Output of a DFT surrogate for real and hypothetical materials.

rhombohedral LiHoSe2 (R-3m); ML-GW (G0W0 from r²SCAN) (remark: 4f levels left out); estimated band gap: 3.11 eV
monoclinic K2LaTh5O11N (Pm); ML-HSE06; estimated band gap: 3.81 eV
LaBiO3 (C2/c); ML-HSE06; estimated band gap: 4.26 eV
rhombohedral BiSbTeSe2 (R3m); ML-DD-r²SCANH with spin-orbit coupling; estimated band gap: 0.36 eV
AgBiMnSO6 (P21); ML-HSE06; estimated band gap: 3.81 eV
kesterite Ag2ZnSnTe4; an ML model of an optimally tuned hybrid with spin-orbit coupling; estimated band gap: 0.85 eV
PtS2F (C2/m); ML-HSE06; estimated band gap: 0.78 eV
tetragonal SrEuZr2O6 (P4/mmm); ML-HSE06; estimated band gap: 2.14 eV
triclinic Si6Bi3Sb3O28 (P1); ML-HSE06; estimated band gap: 2.53 eV
cubic CaLaO2 (Fd-3m); ML-HSE06; estimated band gap: 0.00 eV
triclinic Hf15Th3Ti3Al8N36 (P1); ML-HSE06; estimated band gap: 1.97 eV
monoclinic WP3O9 (Cc); ML-HSE06; estimated band gap: 3.53 eV
Sc5ON4 (I4/m); ML-HSE06; estimated band gap: 0.00 eV
KAgHfSeS2 (P21/m); ML-GW (G0W0 from HSE06); estimated band gap: 1.91 eV
Y2TeI2 (R-3m); ML-HSE06; estimated band gap: 0.00 eV
trigonal Eu2MnTe3 (P3m1); ML-HSE06; estimated band gap: 1.42 eV
orthorhombic ZnAl2GeSe6 (Pna21); ML-HSE06; estimated band gap: 2.55 eV
monoclinic C4H5N3 (C2/c); ML-HSE06; estimated band gap: 4.45 eV
trigonal In5Ni2Sb2Se6 (P3m1); ML-HSE06; estimated band gap: 0.04 eV
tetragonal RbLiTeO4 (I-4); ML-HSE06; estimated band gap: 4.95 eV
tetragonal RhAgSn2Si (I4mm); ML-HSE06; estimated band gap: 0.00 eV
MgBi14RuO24 (P213); ML-HSE06; estimated band gap: 2.20 eV
Ca4Al3CrGa3O16 (I-4); ML-HSE06; estimated band gap: 3.62 eV
trigonal La4BiNS2 (P3); ML-HSE06+D3; estimated band gap: 0.00 eV